Q: What does ML-r2SCAN give for the (001) surface of CeY<sub>2</sub>H<sub>6</sub> [I4/mmm, no. 139]?
A: The surface energy γ is 1.05 J/m².